Calculated results with some random noise added

approximate HSE06 predicts that S on O's site next to interstitial Cu in m-HfO2 (remark: the host may rearrange around S_O–Cu_i(+8); S_O–Cu_i(+8) may not be converged; the host may rearrange around S_O(+6); S_O(+6) may not be converged; a level of S_O–Cu_i may be missing) has a binding energy of the +8 complex of -2.01 eV.

approximate HSE06 gives the nearest-neighbour pair of a single Ga atom replacing Zr and substitutional Nb on the Zr site in monoclinic ZrO2 (remark: the host may rearrange around Ga_Zr–Nb_Zr(+2); the host may rearrange around Ga_Zr(+1)) a binding energy of the complex formed via Ga_Zr(+1) + Nb_Zr(+1) → Ga_Zr–Nb_Zr(+2) of 0.34 eV.